Estimates, from a fitted model

For each compound: ML-estimated formation enthalpy [eV/atom]; ML-estimated thermal conductivity [W/(cm K)]; ML-estimated highest phonon frequency [cm-1]; ML-estimated volume per atom [Å³]
EuCoGe is -0.56 0.0459 250 20.1
Nb3Tl2Cl9 is -1.41 0.0139 380 24.7
Sc$_2$(SO$_4$)$_3$(H$_2$O)$_9$ is -1.53 0.0149 3200 9.89
AgHoF$_4$ is -3.27 0.0141 440 13.86
BaFeN is -0.57 0.0334 640 20.4
GaH$_3$ is 0.17 0.060 2500 13.24
PCo$_3$ is -0.40 0.0355 430 10.94
Gd2TeF4 is -3.70 0.0195 440 16.81
LiBCl4 is -1.45 0.0153 780 23.2
Cu$_2$MoF$_{10}$ is -2.20 0.0141 770 13.52
EuS$_2$ is -1.84 0.0252 340 21.6
Co$_5$Cu$_6$ is 0.06 0.99 280 11.48
BaEuCl$_5$ is -2.67 0.0118 270 26.6
CoPb is 0.14 0.119 220 18.46
AsP$_4$H$_3$S$_{14}$ is -0.24 0.0167 1500 22.5
HfBi$_2$Te$_6$ (#84) is -0.41 0.0091 170 32.1